Properties predicted by machine learning for possibly hypothetical materials.

Compound, Symmetry, System, Method, Remark, Result
Sn2P2Se6, P21/c, "N on Se's site, in the growth that favours it most", ML-r2SCAN+rVV10 with HSE06 band edges, further charges may be stable, formation energy with Fermi level in mid gap 1.65 eV
orthorhombic FeSe2(101) deposited on orthorhombic MoO3(100), -, -, ML-r2SCAN+rVV10 with HSE06 band edges, -, valence offset (film less substrate) 2.37 eV
HfTiV2CrGe6, "Amm2, orthorhombic", -, ML-PBEsol, -, estimated band gap 0.00 eV
ordered PbZr0.5Ti0.5O3, "Amm2, orthorhombic", -, ML-r²SCAN, -, electronic permittivity by r2SCAN 5.80
Ca2AgYSe4, "P2/m, monoclinic", -, ML-r²SCAN, -, bulk modulus 56 GPa
LiYW2O8, "P-1, triclinic", -, ML-r2SCANh, -, electronic permittivity 3.79
Ca3Sn2As4, "P21/c, monoclinic", -, ML-r2SCAN+rVV10, -, energy of formation -0.94 eV/atom
a-Al0.8Zr0.2O1.6 in contact with Si3Ge, -, -, ML-r2SCAN with hybrid band edges, a learned potential made the glass; this method failed a lab check, electron barrier 1.91 eV
Sr6TlRe2O13, "P21/c, monoclinic", calculated at 300 K, ML-r²SCAN, -, isotopically pure lattice thermal conductivity 1.20 W/(m K)
NiSi2(110)/1L-BiOBr junction, -, -, ML-r2SCAN+rVV10, -, unrelaxed work of separation 0.29 J/m²
cubic BP(110) deposited on monoclinic In2Si2O7(010), -, -, ML-r2SCAN+rVV10 with HSE06 band edges, -, valence offset (film less substrate) 3.10 eV
trigonal ZrTe2(0001) on a cubic ZnS(110) substrate, -, -, ML-r2SCAN+rVV10 with HSE06 band edges, this method failed a lab check, electron barrier 1.73 eV
BaBiAuTe3, P21/m, at 300 K, ML-r²SCAN, -, isotopically pure lattice thermal conductivity 0.61 W/(m K)
Sb3S2Te2, R-3m, -, ML-r²SCAN, -, plasma energy in r2SCAN 3.64 eV
Ce5Ba2O12, "C2/m, monoclinic", -, ML-r²SCAN, -, energy of formation -3.56 eV/atom
Be2AlCuIr2, P-3m1, -, ML-r²SCAN, without LO-TO splitting, top optical phonon 533 cm-1